Surrogate-model predictions

{"formula": "hexagonal tantalum disilicide (0001) on cubic LaMg (111)", "xc": "ML-r²SCAN+rVV10", "work of separation (WoS) [J/m^2]": 2.54}
{"formula": "tetragonal lead titanate (210) on chalcopyrite magnesium germanium arsenide (001)", "xc": "ML-r²SCAN+rVV10", "work of separation (WoS) [J/m^2]": 1.22}
{"formula": "P-6m2 WC(11-20) on Pnma Ca2SiO4(010)", "xc": "ML-r²SCAN+rVV10", "remark": "this method failed a lab check: work of separation", "work of separation (WoS) [J/m^2]": 1.7}
{"formula": "C40 niobium digermanide (0001) on cubic gallium antimonide (111)A", "xc": "ML-r²SCAN+rVV10", "remark": "this method failed a lab check: work of separation", "work of separation (WoS) [J/m^2]": 1.44}
{"formula": "Ca(111) on HfO2(110) (polar orthorhombic hafnia structure)", "xc": "ML-r²SCAN+rVV10", "remark": "this method failed a lab check: a work of adhesion's change between two substrates", "interfacial cleavage energy [J/m^2]": 1.7}
{"formula": "cubic SiGe (110) on orthorhombic Pb2OClF (010)", "xc": "ML-r²SCAN+rVV10", "work of separation (WoS) [J/m^2]": 0.74}
{"formula": "Fm-3m PaN(111) on Pm-3m LaPb3(100)", "xc": "ML-r²SCAN+rVV10", "work of separation (WoS) [J/m^2]": 2.17}
{"formula": "rock salt-structured lithium chloride (110)/aluminum (001) interface", "xc": "ML-r²SCAN+rVV10", "remark": "this method failed a lab check: a work of adhesion's change between two substrates", "interfacial cleavage energy [J/m^2]": 0.26}